At the ML-r2SCAN meta-GGA level, lithium zinc arsenide (F$\bar{4}$3m, no. 216) shows an electronic permittivity by r2SCAN of 10.2. At the ML-HSE06 hybrid DFT level, Gd2CoPtO6 (P21/c) shows an electronic permittivity of 5.35. At the ML-r2SCAN meta-GGA level, ordered SrTe$_{0.5}$Se$_{0.5}$ (R$\bar{3}$m, no. 166) shows an electronic permittivity by r2SCAN of 5.03. At the ML-r²SCAN+U and HSE06 level, F$_{6}$Ge$_{2}$Mn (P2$_{1}$/c, no. 14) shows an electronic permittivity of 2.40.